Compound  Space group  Method  Electron effective mass for density of states calculations [m_e]
ordered BaTe0.75Se0.25  Cmmm  ML-r²SCAN+rVV10  0.86
CeO(SO4)  C2/c  ML-DFT-r2SCAN  37